# Surrogate-model predictions for possibly hypothetical materials (not first-principles results)

When Pd8Zn5Au4 (Cmmm) is calculated with ML-r²SCAN, the plasma frequency along the direction where it is lowest is 4.8 eV.
We ran ML-r²SCAN on Hf4CaAlC2 (P-3m1) and found that its plasma frequency along the direction where it is lowest is 1.4 eV.
We ran ML-r²SCAN on Nb4Ni5Pd6 (P-1) and found that its plasma frequency along the direction where it is lowest is 2.3 eV.
We ran ML-r²SCAN on Zr5Mn3Sb2N15 (Cm, No. 8) and found that its plasma frequency along the direction where it is lowest is 0.2 eV.
We ran ML-r²SCAN on Mg2Zn3Ga8 (C2/m, No. 12) and found that its plasma frequency along the direction where it is lowest is 4.0 eV.
When Ni6NbIn5 (Cmmm, No. 65) is calculated with ML-r²SCAN, the plasma frequency along the direction where it is lowest is 2.7 eV.
We ran ML-r²SCAN on V4AuInC2 (P-6m2, No. 187) and found that its plasma frequency along the direction where it is lowest is 2.1 eV.
We ran ML-r²SCAN on MnAl5Ga5FeGe8 (Amm2, No. 38) and found that its plasma frequency along the direction where it is lowest is 1.4 eV.
We ran ML-r²SCAN+rVV10 on SPt2Bi2 (P21/m, No. 11) and found that its plasma frequency along the direction where it is lowest is 2.2 eV.
We ran ML-r²SCAN on CoRuCu6 (I4/mmm, No. 139) and found that its plasma frequency along the direction where it is lowest is 3.5 eV.
When GdMg4Si2Ag4 (P1, No. 1) is calculated with ML-r²SCAN, the plasma frequency along the direction where it is lowest is 2.7 eV.
When Ti7V2PbSnC8 (P3m1, No. 156) is calculated with ML-r²SCAN, the plasma frequency along the direction where it is lowest is 1.4 eV.
When Nb3Mn8Au (P3m1, No. 156) is calculated with ML-r²SCAN, the plasma frequency along the direction where it is lowest is 1.0 eV.
When Ti7Mo3Te16 (Cm, No. 8) is calculated with ML-r²SCAN, the plasma frequency along the direction where it is lowest is 0.5 eV.
When La4Ni2SnGe4 (C2/m, No. 12) is calculated with ML-r²SCAN, the plasma frequency along the direction where it is lowest is 1.7 eV.
When Sr2PdSi (R3m, No. 160) is calculated with ML-r²SCAN+rVV10, the plasma frequency along the direction where it is lowest is 1.6 eV.
When Ti3NbSi2Ge3O18 (I4/mmm, No. 139) is calculated with ML-r²SCAN, the plasma frequency along the direction where it is lowest is 0.2 eV.
When Y6CoZn5 (Cmmm, No. 65) is calculated with ML-r²SCAN, the plasma frequency along the direction where it is lowest is 2.5 eV.
We ran ML-r²SCAN+rVV10 on Ca6ZnSb2 (P-62m, No. 189) and found that its plasma frequency along the direction where it is lowest is 0.8 eV.
We ran ML-r²SCAN on Y3MnCu2Al3 (P-62m) and found that its plasma frequency along the direction where it is lowest is 2.4 eV.
When Hf7VMoRh7 (P4/nmm) is calculated with ML-r²SCAN, the plasma frequency along the direction where it is lowest is 2.2 eV.
When BeZn18Cu6Ir3 (C2/m) is calculated with ML-r²SCAN, the plasma frequency along the direction where it is lowest is 3.7 eV.
We ran ML-r²SCAN on La2Pt2Mg3 (C2/m) and found that its plasma frequency along the direction where it is lowest is 2.8 eV.
We ran ML-r²SCAN on Ta2Mn3NbAg12 (P4/mmm, No. 123) and found that its plasma frequency along the direction where it is lowest is 2.8 eV.